{"compound": "Ca3Mg3Mn3CuSi3O19", "space_group": "C2/c, no. 15", "method": "ML-HSE06", "clamped-ion dielectric permittivity ε(∞)": 3.7}
{"compound": "Ti2Pd/BeTe (001) interface", "method": "ML-r2SCAN", "areal energy density of the interface [J/m2]": 0.6}
{"compound": "Ca21Zn4Pt2W4Au2", "space_group": "P-1, no. 2", "method": "ML-r2SCAN", "ΔH_f [eV per atom]": -0.2}
{"compound": "CaZr3N4", "space_group": "Pm-3m, no. 221", "system": "(100) surface plane", "method": "ML-RPBE", "ΔE_OH* (RPBE) [eV]": -1.4}
{"compound": "Pt2PdZn4", "space_group": "Cmmm, no. 65", "method": "ML-r2SCAN", "estimated energy gap [eV]": 0.0}
{"compound": "Zr2V3Si", "space_group": "P63/mmc, no. 194", "method": "ML-r2SCAN", "shear modulus G [GPa]": 55}
{"compound": "KTaO3/Ba0.5Ca0.5TiO3 on BaSnO3(001)", "method": "an ML model of a dielectric-dependent hybrid + spin-orbit coupling", "remark": "this method failed a lab check", "barrier height for electrons going from the first layer to the second layer [eV]": -0.2}
{"compound": "Pb(001) on Li2CO3(001) (zabuyelite structure)", "method": "ML-r²SCAN+rVV10 with HSE06 band edges", "n-type Schottky barrier [eV]": 3.5}
{"compound": "La2OSeF2", "space_group": "R-3m", "system": "(01-18) surface, from the bulk band edges", "method": "ML-r2SCAN", "valence band maximum below the vacuum level [eV]": 5.2}
{"compound": "Sr2O(CN2)", "space_group": "Ibam, no. 72", "method": "ML-r2SCAN", "shear modulus G [GPa]": 24}
{"compound": "ErSbO4", "space_group": "I41/amd, no. 141", "method": "ML-r2SCAN", "static dielectric constant ε_0": 11}
{"compound": "CdTeO3", "space_group": "P21/c", "system": "(10-1) surface, from the bulk band edges", "method": "ML-HSE06", "valence band maximum below the vacuum level [eV]": 7.0}